# Surrogate-model predictions

With ML-r²SCAN, we obtain for Ga₅Y₁₁O₂₄ (P1, No. 1) a minimum lattice thermal conductivity of 1.33 W/(m K).

Calculations on BaSc₅Br₁₇ (P1, No. 1) with ML-r²SCAN yield a mean longitudinal polar phonon of 23.6 meV.

With ML-r²SCAN, we obtain for LiAu2GeSe4 (I-42m) a sunlight absorbed by an opaque piece of 71.2 %.

Calculations on SnAs₂Sb₄ (R3̄m, No. 166) with ML-r2SCAN+rVV10 yield an elastic constant (C11) of 103 GPa.

With ML-r²SCAN, we obtain for La3Ga3Si (Imm2) (remark: probably metallic, and in good metals electrons carry most of the heat) a minimum lattice thermal conductivity of 0.614 W/(m K).

With ML-r²SCAN, we obtain for Sr₃La₃Mn₂Al₂Au₆ (C2/m, No. 12) an interband ε2 (5 eV) of 6.05.

With ML-r2SCAN+U, we obtain for LiMn₂MoO₄ (I4/mmm, No. 139) a gap slope with pressure of 8 meV/GPa.

With ML-r2SCAN+rVV10, we obtain for C2/m TaSb2(20-1) on R-3m Ba3V2O8(0001) a shortest distance across of 3.26 Å.